Values estimated by a neural network for known or invented materials (not first-principles results):

We ran ML-r²SCAN on K2Cd2InCl7 (I4/mmm) and found that its r2SCAN gap without the coupling is 3.07 eV.
We ran ML-r²SCAN on YHfTaO6 (P42nm) and found that its r2SCAN gap without the coupling is 4.13 eV.
When BaPb4Cl10 (R-3m) is calculated with ML-r²SCAN, the r2SCAN gap without the coupling is 3.97 eV.
When Cu3P11 (P21212) is calculated with ML-r²SCAN, the r2SCAN gap without the coupling is 1.13 eV.
We ran ML-r²SCAN on N16H15 (P-1) and found that its r2SCAN gap without the coupling is 2.57 eV.
When PtIBr (P21/c) is calculated with ML-r²SCAN, the r2SCAN gap without the coupling is 1.29 eV.
When P10H7F3N2O2 (P21) is calculated with ML-r²SCAN, the r2SCAN gap without the coupling is 3.02 eV.
When Ba2Na3AmCdO10 (P21) is calculated with ML-r²SCAN, the r2SCAN gap without the coupling is 0.92 eV.